Estimates for ideal, clean interfaces

Task: estimate the ML-estimated r2SCAN+rVV10 result for a film of Cmcm BaZnOS(011) on Pnnm Bi2O2S(021).
Answer: separation work 1.1 J/m²

Q: What does ML-estimated r2SCAN+rVV10 give for a film of Fm-3m YSe(100) on Pa-3 MgSe2(100) (remark: this method failed a lab check: work of separation)?
A: The separation work is 1.5 J/m².

Q: What does ML-estimated r2SCAN+rVV10 give for a film of Pm-3n V3Ge(111) on P6_3/mmc Os(0001)?
A: The separation work is 5.3 J/m².

Task: estimate the ML-estimated r2SCAN+rVV10 result for Fm-3m PaN(100) on Im-3m Ir3Ge7(100).
Answer: separation work 2.6 J/m²

Task: estimate the ML-estimated r2SCAN+rVV10 result for a film of P-3m1 Ta2C(0001) on P6_322 Ni3N(0001).
Answer: separation work 5.6 J/m²

Q: What does ML-estimated r2SCAN+rVV10 give for a film of Cmce Ga(111) on Fm-3m RbI(110) (remark: this method failed a lab check: work of separation)?
A: The separation work is 0.4 J/m².

Task: estimate the ML-estimated r2SCAN+rVV10 result for a film of Im-3m Mo(110) on Pm-3m TmIn3(110).
Answer: separation work 3.1 J/m²

Q: What does ML-estimated r2SCAN+rVV10 give for a film of P6_3/mmc MoTe2(0001) on I-42d AgInTe2(110)?
A: The separation work is 0.2 J/m².

Q: What does ML-estimated r2SCAN+rVV10 give for a film of F-43m InP(100) on Fm-3m MgSe(100)?
A: The separation work is 0.5 J/m².

Q: What does ML-estimated r2SCAN+rVV10 give for a film of P6_3/mmc Nb2GaC(0001) on P-6m2 ZrTe(11-20)?
A: The separation work is 2.7 J/m².

Task: estimate the ML-estimated r2SCAN+rVV10 result for a film of I4/mmm CaO2(001) on Immm Na2PtO2(001).
Answer: separation work 0.9 J/m²

Task: estimate the ML-estimated r2SCAN+rVV10 result for a film of P-4m2 CdZnTe2(112) [zincblende (110)] on Fm-3m Cs2GeF6(110).
Answer: separation work 0.3 J/m²